Estimated by a model fitted to DFT

Formula  Theory  Remark  Result
Cu(110) on a MnF2(110) substrate  ML-r2SCAN+rVV10  this method failed a lab check: work of separation  work of separation per unit area 0.79 J/m^2
Imma BaPbO3(121) on Pm-3m BaZrO3(110)  ML-r2SCAN+rVV10  -  work of separation per unit area 2.75 J/m^2
TiW(110) [bcc (110)] on a hexagonal NbN(10-12) substrate  ML-r2SCAN+rVV10  -  work of separation per unit area 4.61 J/m^2
Pm-3m LuMg(100) on I4/m Nb21S8(110)  ML-r2SCAN+rVV10  -  work of separation per unit area 3.24 J/m^2
MgCu2(100) on an Ag(110) substrate  ML-r2SCAN+rVV10  -  work of separation per unit area 2.3 J/m^2
Be(0001) on Al2SiO5(101) (andalusite structure)  ML-r2SCAN+rVV10  this method failed a lab check: a work of adhesion's change between two substrates  interface separation energy 1.04 J/m^2
P-31m CaSb2O6(11-20) on Pnma BaI2(001)  ML-r2SCAN+rVV10  -  work of separation per unit area 0.66 J/m^2
MgGeP2(001) on an IrP3(100) substrate  ML-r2SCAN+rVV10  -  work of separation per unit area 2.12 J/m^2
TiSb2(112) on a TaTe2(20-1) substrate  ML-r2SCAN+rVV10  -  work of separation per unit area 0.64 J/m^2
Bi2O2Se(101) on a NaHoS2(10-11) substrate  ML-r2SCAN+rVV10  -  work of separation per unit area 0.71 J/m^2
BaSnO3(100) on a BaTe3(001) substrate  ML-r2SCAN+rVV10  -  work of separation per unit area 0.37 J/m^2
BiOCl(001) on a PtP2(100) substrate  ML-r2SCAN+rVV10  -  work of separation per unit area 0.74 J/m^2
Ni3Si(111) on a Zr(0001) substrate  ML-r2SCAN+rVV10  -  work of separation per unit area 4.5 J/m^2
BiPO4(10-10) on a LuNbO4(110) substrate  ML-r2SCAN+rVV10  -  work of separation per unit area 1.15 J/m^2
ZrC(100) on a cubic GaN(110) substrate  ML-r2SCAN+rVV10  this method failed a lab check: work of separation  work of separation per unit area 1.3 J/m^2
Os(10-11) on a Sr2Ge(010) substrate  ML-r2SCAN+rVV10  this method failed a lab check: work of separation  work of separation per unit area 2.82 J/m^2